# Neural-network predictions for possibly hypothetical materials (not calculations)

* TmTiSn4P4 (I4/mmm, no. 139): ML-DFT (r2SCAN) bulk modulus 76 GPa
* W6RuC7 (R3m, no. 160): ML-DFT (r2SCAN) bulk modulus 367 GPa